Task: estimate the ML model of the study of adsorption in HSE06+D4 (starting from r2SCAN's structures) result for a PdPt(010) slab [Pnma].
Answer: HSE06+D4 adsorption energy of hydrogen -0.9 eV

Q: What does ML-RPBE give for a Co₃₄Zn₁₂Mn₄C₁₁N₂(031) slab [Amm2]?
A: The RPBE adsorption energy of COOH is -0.9 eV.

Q: What does ML-RPBE give for a Fe₂GaZn₇Al₇Ce₇Ge₁₅(210) slab [F4̄3m]?
A: The RPBE adsorption energy of CO is -1.1 eV.

Q: What does an ML model of the study of adsorption in HSE06+D4 (starting from r2SCAN+rVV10's structures) give for the (0001) surface of Zn9Co4Sn3 [P-3m1]?
A: The HSE06+D4 adsorption energy of sulfur is -0.8 eV.

Q: What does ML-RPBE give for a TlCdZr₁₂C₆Te₄(010) slab [Amm2]?
A: The O adsorption energy (RPBE) is -0.9 eV.

Task: estimate the ML-RPBE result for the (010) surface of C3H10N9NaO5 [Pc].
Answer: N adsorption energy (RPBE) 2.5 eV

Q: What does ML-RPBE give for a Rh₂Fe₃Ge(101̄4) slab [P3̄m1]?
A: The O adsorption energy (RPBE) is -0.3 eV.

Q: What does ML-RPBE give for a GaPd₂La₃(010) slab [Cmcm]?
A: The RPBE adsorption energy of OH is -1.8 eV.